A fitted model's guesses for possibly hypothetical materials:

[ML-r2SCAN+rVV10] Al6Ba3Te8S4 (Pnma): cohesive energy = 4.17 eV/atom
[ML-DFT-r2SCAN] Sn5La8P (I-4): cohesive energy = 4.65 eV/atom